Crystal, Space group, Method, Electronic contribution to the dielectric constant
Al2ZnSb2O7, No. 155, ML-HSE, 3.28